# Estimates from a network trained on simulations for materials that may not exist (not first-principles results)

Calculations on the (010) face of HfTaB2 (Pmmn) with an ML model of the study of adsorption in HSE06 (starting from r²SCAN's structures) yield a ΔE_H* (HSE06) of -1.28 eV.
With ML-r²SCAN+rVV10 with HSE06 band edges, we obtain for a film of calcium titanate (001) on gallium(III) selenide (010), coincidence cell 2 a valence band lineup (CaTiO3 measured from Ga2Se3) of -2.76 eV.
With an ML model of a dielectric-dependent hybrid + spin-orbit coupling, we obtain for a calcium hafnate/calcium stannate heterostructure, (001) orientation, at the in-plane lattice constant of La0.5Y0.5Al0.25Lu0.75O3 (remark: this method failed a lab check) a valence band lineup (CaHfO3 measured from CaSnO3) of 0.35 eV.
Calculations on a missing Br atom (v_Br) in KLiTcBr6 (P-31c) with ML-DFT-HSE06 (remark: further charges may be stable) yield an acceptor ionization energy (-/0) of 2.43 eV.
With ML-DFT-r2SCAN, we obtain for (H3O)2SeBr6 (Pnma) a G of 4.61 GPa.
With an ML model of a learned potential, we obtain for amorphous Ga18Ge6Te76 a volumetric mass density of 5.39 g cm⁻³.
With ML-HSE06 + spin-orbit coupling, we obtain for a HgMgSe (Hg fraction 0.1875)/aluminum arsenide heterostructure, (110) orientation, at the in-plane lattice constant of InP (remark: this method failed a lab check) a conduction band lineup (AlAs measured from Hg0.1875Mg0.8125Se) of 0.45 eV.
With ML-r²SCAN+rVV10, we obtain for amorphous Zn15Se64Te21 (remark: a learned potential made the glass) a volumetric mass density of 4.81 g cm⁻³.